Surrogate-model predictions

According to ML-DFT-HSE06, As on O's site next to Ge on Si's site in ZrSiO4 in I41/amd (remark: shallow levels aren't counted) has a (5+/3+) level relative to the valence band maximum of 1.05 eV. At the estimated DFT-HSE06 level, calcium at the gallium position complexed with silicon at the gallium position (CaGa–SiGa) in monoclinic gallium oxide (remark: shallow levels aren't counted) shows a (1+/0) level relative to the valence band maximum of 0.53 eV. At the ML-DFT-HSE06 level, zinc at the beryllium position complexed with the hydrogen interstitial (Zn_Be–H_i) in wurtzite beryllium oxide (remark: shallow levels aren't counted) shows a (1−/3−) level relative to the valence band maximum of 9.06 eV. According to surrogate DFT-HSE06, indium at the hafnium position complexed with yttrium at the hafnium position (InHf–YHf) in monoclinic hafnium oxide in #14 (remark: shallow levels aren't counted) has a (0/2−) level relative to the valence band maximum of 1.13 eV. At the ML-DFT-HSE06 level, boron at the gallium position complexed with an indium antisite on the oxygen site (BGa–InO) in monoclinic IGZO in #10 (ordered alloy) (remark: shallow levels aren't counted) shows a (5+/3+) level relative to the valence band maximum of 0.98 eV. At the surrogate DFT-HSE06 level, silver at a substitutional site complexed with barium at a substitutional site (AgC–BaC) in diamond (carbon) (remark: shallow levels aren't counted) shows a (1−/2−) level relative to the valence band maximum of 4.25 eV. At the ML-predicted DFT-HSE06 level, sulfur at a substitutional site complexed with the oxygen interstitial (S_Ge–O_i) in diamond-cubic germanium (remark: shallow levels aren't counted) shows a (1+/0) level relative to the valence band maximum of 0.3 eV. According to surrogate DFT-HSE06, iron at the gallium position complexed with oxygen at the arsenic position (FeGa–OAs) in zinc-blende gallium arsenide (remark: shallow levels aren't counted) has a (0/2−) level relative to the valence band maximum of 1.3 eV. According to surrogate DFT-HSE06, potassium at the indium position complexed with titanium at the indium position (KIn–TiIn) in bixbyite indium oxide in #206 (remark: shallow levels aren't counted) has an acceptor ionization energy (0/1−) of 0.8 eV. At the ML-DFT-HSE06 level, calcium at the molybdenum position complexed with titanium at the molybdenum position (CaMo–TiMo) in molybdenite (molybdenum disulfide) in #194 (remark: shallow levels aren't counted) shows a (2−/3−) level relative to the valence band maximum of 1.38 eV. According to ML-predicted DFT-HSE06, carbon at the oxygen position complexed with molybdenum at the zinc position (CO–MoZn) in zincite (zinc oxide) (remark: shallow levels aren't counted) has a (2+/1+) level relative to the valence band maximum of 1.64 eV. According to ML-estimated DFT-HSE06, aluminum at the silicon position complexed with sodium at the silicon position (AlSi–NaSi) in α-quartz silica (remark: shallow levels aren't counted) has a (1+/0) level relative to the valence band maximum of 1.43 eV.